ML estimates

Calculations on Zr₄Al₃Zn₃Pt₂ (P2₁/m) with ML-r2SCAN yield a colour CIELAB (L*) of 78.4.

Calculations on IPt2In (P4/mmm) with ML-r2SCAN yield a colour CIELAB (L*) of 76.3.

With ML-r2SCAN, we obtain for MoPd₅Ir₂ (Pbam) a colour CIELAB (L*) of 88.8.

With ML-r2SCAN, we obtain for BaY₂Au₃C (Pmm2) a colour CIELAB (L*) of 73.2.

Calculations on MgPtAl (Imma) with ML-r2SCAN yield a colour CIELAB (L*) of 81.1.

Calculations on Sr₂NiAg₃Ga₄ (P4̄m2) with ML-r2SCAN yield a colour CIELAB (L*) of 86.9.

With ML-r2SCAN, we obtain for Sr₂Ni₃RuGe₄ (P4̄m2) a colour CIELAB (L*) of 78.3.

With ML-r2SCAN, we obtain for LaSrSi₃ (I4mm) a colour CIELAB (L*) of 73.7.

Calculations on Ir2Fe3Ru2 (P-3m1) with ML-r2SCAN yield a colour CIELAB (L*) of 86.3.

Calculations on PrAgSn (P6̄2m) with ML-r2SCAN yield a colour CIELAB (L*) of 76.2.

Calculations on SiZr6P4 (P-6m2) with ML-r2SCAN yield a colour CIELAB (L*) of 76.4.

Calculations on ScAgAu (I4mm) with ML-r2SCAN yield a colour CIELAB (L*) of 75.0.

Calculations on Sc₆Sb₂Te₃Se (C2/m) with ML-r²SCAN+rVV10 yield a colour CIELAB (L*) of 62.7.

Calculations on ZrZn₃Cu₃Pd₂ (Pmn2₁) with ML-r2SCAN yield a colour CIELAB (L*) of 80.5.

Calculations on CaZnGeAu (Pm) with ML-r2SCAN yield a colour CIELAB (L*) of 76.0.

With ML-r2SCAN, we obtain for W₂TaIn (P4/mmm) a colour CIELAB (L*) of 78.1.